# Machine-learning estimates for real and hypothetical materials

We ran ML-HSE06 on the (110) surface plane of RbNiMoO4F (space group C2/c, no. 15) (from the bulk band edges) and found that its VBM depth below vacuum is 7.50 eV.